A fitted model's guesses for real and hypothetical materials (not calculations).

According to ML-r²SCAN, Ca2LaNi9 (No. 166) has a Fermi velocity vF (rms) of 2.63 ×10⁵ m/s.

At the ML-r²SCAN level, ZrFe2Co3 (P4/mmm) shows an interband imaginary permittivity ε″ at 2 eV of 24.7.

At the ML-r²SCAN level, Ba4Sc2AlSi3Pt7 (No. 146) shows a resistivity–mean free path product (ρλ) of 38.7 ×10⁻¹⁶ Ω m².

At the ML-r²SCAN level, Au2B2C3 (No. 51) shows a vibrational Helmholtz free energy at 600 K of 0 meV atom⁻¹.